Compound & Symmetry & Functional & Largest atomic moment [μB] \\
\hline
BaCu2GeTi2O8 & P-3 & ML-r2SCAN+U & 0.66 \\